Read every value below as a machine-learned estimate of what the stated method would give, not as a calculation or measurement. Some random noise has been added.

For the best-site segregation energy for a single C interstitial sitting between the Nb$_{5}$Si$_{3}$ film and the Ge(001) surface (remark: an idealized interface), the estimated r²SCAN value is about -3.9 eV.
According to estimated r²SCAN, the best-site segregation energy for one B atom in place of a host Ge atom at the interface that Ge(111) forms with ZrSi (FeB type) (remark: an idealized interface) equals -0.7 eV.
Estimated r²SCAN solute segregation energy (energy with the dopant at its preferred interface site less that with it in the semiconductor) for the Al-on-Ge substitution at the Ge(001) face beneath a layer of Eu (remark: an idealized interface): -0.6 eV.
Q: What is the estimated r²SCAN minimum segregation energy (interface minus semiconductor interior, at the most favourable site) for Ti$_{3}$Pt$_{5}$ on Si(110) with the Cu interstitial at the interface (remark: an idealized interface)? A: -1.2 eV.
Applied to an interface between Cr and SiGe(001) containing C occupying one Si site (remark: an idealized interface), estimated r²SCAN gives the segregation energy per atom (most stable interface position minus a position inside the semiconductor) as about -1.7 eV.
System: WNi$_{4}$ (relaxed from COD 1523560) on Si(110) with substitutional Te at the interface (remark: an idealized interface); functional: estimated r²SCAN; interfacial segregation energy: about -1.9 eV.
Using estimated r²SCAN, we find that the solute segregation energy (energy with the dopant at its preferred interface site less that with it in the semiconductor) for an interface between Ru (hcp) and SiGe(110) containing the Sb_Si substitutional defect (remark: an idealized interface) is about -1.21 eV.
The estimated r²SCAN data give the segregation energy (final minus initial energy as the dopant leaves the semiconductor interior for the best interface site) for an extra Pt atom between lattice sites at the boundary between SiGe(110) and a film of Ti (remark: an idealized interface) as about -2.7 eV.
The short answer is that the estimated r²SCAN segregation energy (best interface site versus semiconductor bulk, negative values favour pile-up) for the N interstitial at the boundary between Si(111) and a film of Ti$_{2}$Ga$_{3}$ (remark: an idealized interface) is about -2.7 eV.
Using estimated r²SCAN, we find that the best-site segregation energy for the YZn/Si(110) heterointerface hosting the B_Si substitutional defect (remark: an idealized interface) is about -1.6 eV.
Estimated r²SCAN predicts the segregation energy (final minus initial energy as the dopant leaves the semiconductor interior for the best interface site) for the Cr_i defect sitting between the amorphous SiO$_{2}$ film and the SiGe$_{3}$(001) surface (remark: an idealized interface; a learned potential made the glass) to be about -2.01 eV.
Using estimated r²SCAN, we find that the dopant segregation energy (positive if the dopant prefers the semiconductor interior to every interface site) for a single Li interstitial at an interface site in the HfGe/Si(110) stack (remark: an idealized interface) is -0.4 eV.
Estimated r²SCAN predicts the segregation energy per dopant atom for a single Al interstitial where Ru (hcp) meets Si(110) (remark: an idealized interface) to be -2.32 eV.
The best-site segregation energy (interface minus semiconductor interior) obtained with estimated r²SCAN for interstitial Pd placed at the amorphous Hf$_{0.5}$Zr$_{0.5}$O$_{1.45}$N$_{0.36}$-on-Si(001) interface (remark: an idealized interface; a learned potential made the glass) is -0.52 eV.
If you need the interface segregation energy (lowest-energy interface site minus semiconductor bulk site) for Pd$_{2}$Ge (Fe2P type) on SiGe(001) with a single Zr interstitial at the interface (remark: an idealized interface), estimated r²SCAN gives -2.61 eV.
We consider the amorphous Ta$_{0.6}$Si$_{0.4}$O$_{2.3}$/Si(001) heterointerface hosting one Li atom in an interstitial position (remark: an idealized interface; a learned potential made the glass), for which the estimated r²SCAN segregation energy (minimum dopant energy over interface sites minus its energy within the semiconductor) is -2.1 eV.
